According to ML-r2SCAN with HSE06 band edges, PdCu3 on InGaP2(001) (remark: this method failed a lab check) has an n-type Schottky barrier of 0.9 eV.
At the ML-r2SCAN with HSE06 band edges level, ScH2 on AlN(10-10) (remark: this method failed a lab check) shows an n-type Schottky barrier of 2.3 eV.
According to ML-r2SCAN with HSE06 band edges, the NbRh/AlSb (001) metal-semiconductor junction (remark: this method failed a lab check) has an n-type Schottky barrier of 1.0 eV.
At the ML-r2SCAN with HSE06 band edges level, the Zr₃Ir/Si (001) metal-semiconductor junction, with Be segregated at the interface (remark: this method failed a lab check) shows an n-type Schottky barrier of 0.3 eV.